Properties predicted by machine learning for real and hypothetical materials (not first-principles results):

Li2Ga2SiS6 (space group Fdd2) by ML-r2SCAN meta-GGA -> magnitude of the hydrostatic piezoelectric coefficient dh 1.47 pC/N